Machine-learning estimates, not calculations

monoclinic HfO2, interstitial N with one Cu atom in an interstitial position as its nearest neighbour / ML-HSE06 / binding energy at E_F = mid-gap: 0.86 eV
cubic BN, interstitial Ni atom in the first coordination shell of In substituting for B / ML-estimated HSE06 / complex binding energy for total charge -1: 0.87 eV
bromellite (BeO), Na substituting for Be with Nb occupying one Be site as its nearest neighbour / estimated HSE06 / binding energy (positive if they attract) (Na_Be(-1) + Nb_Be(-3) → Na_Be–Nb_Be(-4)): -1.14 eV
monoclinic ZrO2, N occupying one O site immediately neighbouring a vacant Zr site / ML-HSE06 / fixed-charge binding energy for N_O(+3) + v_Zr(0) → N_O–v_Zr(+3): 5.71 eV
CuAu-I ordered InGaAs2 (P-4m2), Cd on In's site next to Si on Ga's site, an ordered alloy / surrogate HSE06 / complex binding energy with E_F at mid-gap: 0.3 eV
3C-SiC (F-43m), interstitial Cl next to interstitial H / estimated HSE06 / binding energy of the pair in charge state +2: 0.19 eV
α-Al2O3, substitutional titanium on the aluminum sublattice paired with an extra, interstitial iron atom / ML-HSE06 / binding energy (positive if they attract) (Ti_Al(0) + Fe_i(+1) → Ti_Al–Fe_i(+1)): 0.54 eV
α-quartz SiO2, nearest-neighbor pair of substitutional Nb on the Si sublattice and As substituting for Si / ML-predicted HSE06 / E_B (neutral): 2.48 eV
wurtzite GaN, nearest-neighbour configuration of Si on the N sublattice and the La_Ga substitutional defect / ML-HSE06 / pair binding energy for a Fermi level at the conduction band's bottom: -0.24 eV
zinc-blende GaAs (F-43m), La at a site normally held by Ga and Te at a site normally held by As side by side / estimated HSE06 / pair binding energy for a Fermi level at the valence band's top: 0.05 eV
rock-salt MgO, Fe_i-Na_i complex / ML-estimated HSE06 / energy lowering upon pairing, Fe_i(+1) + Na_i(+1) → Fe_i–Na_i(+2): -0.33 eV
HfZrO4 (Pc), substitutional F on the O sublattice paired with Lu at a Hf site, an ordered alloy / ML-HSE06 / fixed-charge binding energy for F_O(+1) + Lu_Hf(0) → F_O–Lu_Hf(+1): 0.21 eV
2H-MoS2 (P63/mmc), In on Mo's site next to N on S's site / surrogate HSE06 / binding energy of the pair in charge state -1: 0.26 eV
diamond, Ga on C's site next to Si on C's site / estimated HSE06 / binding energy associated with Ga_C(0) + Si_C(0) → Ga_C–Si_C(0): -0.99 eV
bixbyite Sc2O3, single Hf atom replacing Sc immediately neighbouring substitutional Nb on the Sc site / surrogate HSE06 / complex binding energy with E_F at mid-gap: -0.36 eV
wurtzite AlN (P63mc), Y on Al's site next to interstitial vanadium (V, which isn't a vacancy) / ML-HSE06 / binding energy Eb (Y_Al⁰ + vanadium_i⁺² -> (Y_Al-vanadium_i)⁺², isolated defects minus complex): 0.35 eV